Estimates for ideal, clean interfaces

Q: What does ML-r2SCAN+rVV10 give for orthorhombic Na<sub>3</sub>AgO<sub>2</sub>(011) covered by TiSi<sub>2</sub>(001) [Cmcm] (remark: this method failed a lab check: work of separation)?
A: The work of separation is 1.4 J/m².

Q: What does ML-r2SCAN+rVV10 give for Ni(111) on NiSi(210) (MnP structure) (remark: this method has passed no lab check, and failed one on pairs that react)?
A: The work of separation is 3.8 J/m².

Q: What does ML-r2SCAN+rVV10 give for orthorhombic PtSi(100) covered by α-Ga(111)?
A: The work of separation is 2.3 J/m².

Task: estimate the ML-r2SCAN+rVV10 result for CaCu5-type YCo<sub>5</sub>(0001) covered by γ-Ni(110).
Answer: work of separation 4 J/m²

Q: What does ML-r2SCAN+rVV10 give for monoclinic HfO<sub>2</sub>(10-1) covered by rhombohedral BaNiF<sub>6</sub>(10-10)?
A: The work of separation is 1 J/m².

Q: What does ML-r2SCAN+rVV10 give for Pm-3n Nb3Au(110) on R-3m RbLaO2(10-14) (remark: this method failed a lab check: work of separation)?
A: The work of separation is 1.3 J/m².

Q: What does ML-r2SCAN+rVV10 give for Fm-3m Cu(100) on Fm-3m LiCl(100) (remark: this method failed a lab check: work of separation)?
A: The work of separation is 0.4 J/m².

Q: What does ML-r2SCAN+rVV10 give for tetragonal WSi<sub>2</sub>(001) covered by cubic V<sub>3</sub>Sn(110)?
A: The work of separation is 5.4 J/m².

Q: What does ML-r2SCAN+rVV10 give for Ca(111) deposited on rutile-type SiO<sub>2</sub>(110) (remark: this method failed a lab check: a work of adhesion's change between two substrates)?
A: The work of separation is 1.6 J/m².

Q: What does ML-r2SCAN+rVV10 give for Mo(110) deposited on SrVO<sub>3</sub>(110) (remark: this method has passed no lab check, and failed one on pairs that react)?
A: The work of separation is 2.3 J/m².

Task: estimate the ML-r2SCAN+rVV10 result for cubic GaAs(111)B covered by hexagonal TiB<sub>2</sub>(0001) (remark: this method failed a lab check: work of separation).
Answer: work of separation 3.8 J/m²

Task: estimate the ML-r2SCAN+rVV10 result for Cmcm YGe(010) on R-3m NaHF2(01-12) (remark: this method failed a lab check: work of separation).
Answer: work of separation 0.6 J/m²